At the ML-r2SCAN level, trigonal Eu2O9Sc4 (space group P-3c1, No. 165) (at a temperature of 300 K) shows an isotopically pure lattice thermal conductivity of 6 W/(m K).